Estimates for ideal, clean interfaces

ML-r²SCAN+rVV10 predicts that cubic FeNi3(100) grown on trigonal SrZn2P2(0001) (remark: this method failed a lab check: work of separation) has a work of separation of 2.68 J/m².